Machine-learning estimates, not calculations

## L12 NbRh$_{3}$ (111)/orthorhombic Mo$_{2}$C (010) junction
ML-r²SCAN+rVV10 results
work of separation W$_{sep}$: 4.9 J/m2

## tetragonal Ti$_{5}$Si$_{4}$ (001)/cubic LaS (100) junction
ML-r²SCAN+rVV10 results
work of separation W$_{sep}$: 1.7 J/m2

## tetragonal MoSi$_{2}$ (110)/rhombohedral CdCl$_{2}$ (0001) junction
ML-r²SCAN+rVV10 results
remark: this method failed a lab check: work of separation
work of separation W$_{sep}$: 0.4 J/m2

## Fd-3m TiW(111) [bcc (111)] on I4/mmm Pt2Si(101)
ML-r²SCAN+rVV10 results
work of separation W$_{sep}$: 4.5 J/m2

## trigonal CdAs$_{2}$O$_{6}$ (10-10)/cubic Rb$_{2}$SnCl$_{6}$ (100) junction
ML-r²SCAN+rVV10 results
work of separation W$_{sep}$: 0.3 J/m2

## Pm-3n Mo3Ga(111) on P4/mmm FePd(101)
ML-r²SCAN+rVV10 results
work of separation W$_{sep}$: 3.8 J/m2

## TaSi$_{2}$ (11−21)/Cr (110) interface
ML-r²SCAN+rVV10 results
remark: this method has passed no lab check, and failed one on pairs that react
work of separation W$_{sep}$: 4.2 J/m2

## tetragonal Mn$_{2}$Au (110)/L12 ThRh$_{3}$ (100) junction
ML-r²SCAN+rVV10 results
work of separation W$_{sep}$: 3.9 J/m2